These calculated values have been blurred a little, so none is exact

| Compound | Space group | System | Functional | Remark | Result |
|---|---|---|---|---|---|
| α-Al2O3 | - | substitutional Y on the Al site directly beside Zn substituting for Al | approximate HSE06 | - | binding energy for all-neutral constituents 0.62 eV |
| β-Si3N4 | - | O on the N sublattice immediately neighbouring B substituting for Si | approximate HSE06 | the host may rearrange around O_N(-1) | binding energy (positive if they attract) (B_Si(-1) + O_N(-1) → B_Si–O_N(-2)) -0.13 eV |
| monoclinic HfO2 | P21/c | interstitial N next to interstitial N | approximate HSE06 | N_i can rearrange into a lower defect | binding energy (positive if they attract) (N_i(+1) + N_i(+1) → N_i–N_i(+2)) 1.39 eV |